ML-r²SCAN predicts that PdHf2O6 (P21/c) has a theoretical density of 9.08 g/cm^3.

ML-r²SCAN+rVV10 predicts that VMoTe4 (P1) has a transverse sound velocity of 1.75 km/s.